Machine-learning estimates, not calculations

crystal	functional	remark	work of separation [J/m²]
Pmmn TaNi3 (010) on Cmcm NiB (010)	ML-r2SCAN+rVV10	-	3.99
Im-3m Na (110) on Fm-3m La (110)	ML-r2SCAN+rVV10	-	0.82
P63/mmc InSe (0001) on P-3m1 Ge2As2Te5 (0001)	ML-r2SCAN+rVV10	-	0.27
P4/mbm Mo3B2 (201) on I4/mcm RbN3 (112)	ML-r2SCAN+rVV10	this method failed a lab check: work of separation	0.94
P-31c Ti6O (0001) on Cmcm TiSi2 (010)	ML-r2SCAN+rVV10	-	5.01
Pd (001)/B2O3 (01−11)	ML-r2SCAN+rVV10	this method failed a lab check: a work of adhesion's change between two substrates	0.5
Tl (0001)/Sr-terminated SrZrO3 (101)	ML-r2SCAN+rVV10	this method failed a lab check: a work of adhesion's change between two substrates	0.62
I4/mmm Gd2BiO2 (001) on Cmcm BaPd (010)	ML-r2SCAN+rVV10	-	1.44
Pca21 Bi2MoO6 (110) on Fm-3m KH (100)	ML-r2SCAN+rVV10	-	0.67
P6/mmm MgB2 (10-11) on R-3m CuAlO2 (11-20)	ML-r2SCAN+rVV10	this method failed a lab check: work of separation	1.26
P6222 NbGe2 (10-10) on I4/mcm BaTe2 (112)	ML-r2SCAN+rVV10	this method failed a lab check: work of separation	1.59
P-6m2 MoC (10-10) on F-43m LuNiSb (100)	ML-r2SCAN+rVV10	this method failed a lab check: work of separation	3.46
P42/mnm RuO2(100) on R3c BiFeO3(11-20)	ML-r2SCAN+rVV10	this method failed a lab check: work of separation	2.58
Pm-3m TlCl (110) on Cmm2 V2MoO8 (010)	ML-r2SCAN+rVV10	-	0.61
Fm-3m PtSn2 (111) on Pnma PtSi (101)	ML-r2SCAN+rVV10	-	1.77
P212121 BaSiO3 (001) on P42/mnm MgH2 (101)	ML-r2SCAN+rVV10	-	0.9
I4/mcm Nb5Si3 (101) on P21/c MoO2 (10-1)	ML-r2SCAN+rVV10	-	2.65
P21/m NbSe3 (001) on Pm-3m BaMoO3 (110)	ML-r2SCAN+rVV10	-	0.91
Im-3m W(100) on P63mc ZnO(10-10)	ML-r2SCAN+rVV10	this method failed a lab check: work of separation	2.74
R-3c AlF3 (01-12) on P212121 Ag2GeO3 (010)	ML-r2SCAN+rVV10	-	1.02
P4/mmm Sr2Nb5O9 (001) on Fd-3m ScNi2 (100)	ML-r2SCAN+rVV10	-	2.71
P21/m TiS3(001) on Fm-3m Rb2O(111)	ML-r2SCAN+rVV10	-	0.44
V (110)/MoSi-terminated Mo3Si (001)	ML-r2SCAN+rVV10	this method has passed no lab check, and failed one on pairs that react	5
Pm-3m RuAl (110) on P-3m1 SiTe2 (10-10)	ML-r2SCAN+rVV10	-	2.23
Cmcm ScSi (010) on P6/mmm YCu5 (10-10)	ML-r2SCAN+rVV10	-	2.48
Fd-3m MgCu2 (111) on F-43m InP (100)	ML-r2SCAN+rVV10	this method failed a lab check: work of separation	2.27
I4/mcm CoSn2 (110) on Fm-3m YB12 (111)	ML-r2SCAN+rVV10	-	2.9
R-3m Sb (01-15) on R-3m Bi2Te2S (0001)	ML-r2SCAN+rVV10	this method failed a lab check: work of separation	0.25
R-3m RbDyS2 (0001) on R3m InSe (0001)	ML-r2SCAN+rVV10	-	0.25
Pm-3m PbTiO3(100) on I-42d CuGaS2(110)	ML-r2SCAN+rVV10	-	0.78
P63/mmc C (0001) on F-43m CdSe (111)A	ML-r2SCAN+rVV10	this method failed a lab check: work of separation	0.21
Cmcm YSi (001) on Fm-3m Co2MnSi (110)	ML-r2SCAN+rVV10	-	2.65